Surrogate-model predictions

## 3C-SiC, C-on-Si substitution and the As-on-Si substitution on neighbouring sites
ML-HSE06 results
binding energy when E_F lies at the conduction band's bottom: 0.04 eV

## silicon, one Cu atom in an interstitial position and Pd at a site normally held by Si on neighbouring sites
estimated HSE06 results
complex binding energy, Pd_Si(-1) + Cu_i(0) → Pd_Si–Cu_i(-1): 1.05 eV

## cubic Y2O3 [Ia-3], Be_i defect immediately neighbouring a vacancy on the O sublattice
surrogate HSE06 results
binding energy at E_F = mid-gap: -0.57 eV

## θ-Al2O3, Nb on the Al site next to Y replacing an Al atom
ML-HSE06 results
pair binding energy at total charge -1: 0.41 eV